Machine-learning estimates, not calculations

cubic Cu3Au (100) on cubic SrHg (100) by ML-predicted r2SCAN+rVV10 -> work of separation 2.24 J/m²
InSe (0001) (P63/mmc) on wurtzite CuI (10-10) by ML-predicted r2SCAN+rVV10 -> work of separation 0.29 J/m²
C15 NdMg2 (100) on bcc Mo (110) by ML-predicted r2SCAN+rVV10 -> work of separation 2.85 J/m²
I4/mmm Pt2Si(101) on Fmmm Cs2P3(001) by ML-predicted r2SCAN+rVV10 (remark: this method failed a lab check: work of separation) -> work of separation 0.52 J/m²
triclinic HfZrO4 (101) [baddeleyite (-101)] on orthorhombic InPO4 (010) by ML-predicted r2SCAN+rVV10 -> work of separation 1.91 J/m²
cubic CaSe (100) on tetragonal CaHCl (001) by ML-predicted r2SCAN+rVV10 -> work of separation 0.2 J/m²
fcc Al (100) on zircon-type NbBO4 (110) by ML-predicted r2SCAN+rVV10 (remark: this method failed a lab check: work of separation) -> work of separation 1.69 J/m²
Immm Li2PdO2(001) on F-43m GaP(110) by ML-predicted r2SCAN+rVV10 -> work of separation 0.57 J/m²
cubic ZrC (100) on orthorhombic Pd7Se4 (110) by ML-predicted r2SCAN+rVV10 -> work of separation 2.02 J/m²
cubic Cu3TaSe4 (110) on tetragonal CuGaSe2 (110) by ML-predicted r2SCAN+rVV10 -> work of separation 0.65 J/m²
cubic CoSi (111) on trigonal CaZn2P2 (0001) by ML-predicted r2SCAN+rVV10 (remark: this method failed a lab check: work of separation) -> work of separation 2.16 J/m²
cubic GaSb (100) on orthorhombic Sr2In2O5 (100) by ML-predicted r2SCAN+rVV10 -> work of separation 2.95 J/m²